Learned estimates of DFT results for materials that may not exist (not simulated directly):

Task: estimate the ML-r²SCAN result for the Sc-Pt-Al compound Sc₃PtAl₂ [#123].
Answer: absorptive part of the interband relative permittivity at 0.75 eV 27.1

Q: What does ML-r2SCAN+rVV10 and r2SCAN give for AlBiZnTe₃Se [#1]?
A: The piezoelectric voltage constant g_33 maximized over crystal orientation is 104 mV m/N.

Q: What does ML-r²SCAN give for ScPt3Bi2As2 [P3m1]?
A: The solar absorptance α_s (opaque) is 39.2 %.

Q: What does ML-r²SCAN give for vanadium zirconium selenide (V₆Zr₅Se) [#12]?
A: The localised surface plasmon Q factor (−ε_1/ε_2) for 633 nm light is 0.02.

Q: What does ML-r²SCAN give for InSc₄GeC₂ [#187]?
A: The absorptive part of the interband relative permittivity at 5 eV is 8.12.

Task: estimate the ML-r2SCAN+rVV10 result for orthorhombic PtGe(101)/orthorhombic TiB(001).
Answer: work function of PtGe minus that of TiB 1.28 eV

Q: What does ML-r2SCAN+rVV10 give for lanthanum scandium telluride (La₆ScTe₈) [#139]?
A: The real part of the dielectric function at 633 nm is 3.8.

Task: estimate the ML-r²SCAN result for the Ir-Ta-Ni compound Ir₂TaNi [#123].
Answer: resistivity–mean free path product along the worst axis 20.2 ×10⁻¹⁶ Ω m²